Estimated by a model fitted to DFT

| formula | space group | case | method | result |
|---|---|---|---|---|
| monoclinic zirconium dioxide | - | C<sub>O</sub>–Na<sub>Zr</sub> pair | ML-HSE06 hybrid DFT | binding energy (positive if they attract) (Fermi level at the host's own trapped hole's level) 1.91 eV |
| HfZrO<sub>4</sub> (HZO) | Pc | Al<sub>Hf</sub>–As<sub>Hf</sub> pair, an ordered alloy | ML-HSE06 hybrid DFT | binding energy (positive if they attract) (between neutral defects) 3.21 eV |
| β-gallium(III) oxide | - | Au<sub>i</sub> migration, -1 charge state | ML-predicted r2SCAN meta-GGA | migration barrier 0.74 eV |
| α-Al2O3 | R-3c | Mg on Al's site next to interstitial Mn | estimated HSE06 hybrid DFT | binding energy (positive if they attract) (Fermi level at mid-gap) 0.66 eV |